* Cs2Sb4S7 [C2/c], Cs–Sb exchange defect, charge: 0: ML-r2SCAN+rVV10 energy required to interchange two atoms on nearby lattice sites 1.20 eV
* amorphous 53.9SnO2·21.8WO3·20.7GeO2·3.6Al2O3: ML-r2SCAN+rVV10 (remark: a learned potential made the glass) dens. 5.85 g/cm^3
* CaSnVBr6 [P312]: ML-r2SCAN+U+rVV10 electron effective mass m* 1.46 m_0
* (010) Zn2HfTiN4 surface [Cc]: ML-DFT (r2SCAN) ionization potential (IP) 4.42 eV
* Fm-3m CaF2(110) on P-4m2 Ga2AsP(112) [zincblende (110)], fit 3: ML-r2SCAN+rVV10 (remark: this method failed a lab check) interfacial work of separation 0.81 J m-2
* TiY gate electrode on a-HfO2: ML-DFT (r2SCAN) (remark: a learned potential made the glass; this method failed a lab check) effective metal work function 3.30 eV
* Zr10Te3MoIrSe3 [P63mc]: ML-DFT (r2SCAN) K_0 110 GPa
* Si1−xGex (x = 0.71875)/Ge heterojunction grown on Si(110): ML-HSE06+SOC (remark: this method failed a lab check) CBM of Ge relative to Si0.28125Ge0.71875 0.02 eV